Estimates for ideal, clean interfaces

crystal  method  remark  ideal work of separation [J/m²]
P42/mnm ZnF2(110) on Fm-3m Li3Sb(100)  estimated r2SCAN+rVV10  -  1.45
Ni(111) on BaWO4(101) (scheelite structure)  estimated r2SCAN+rVV10  this method failed a lab check: a work of adhesion's change between two substrates  0.69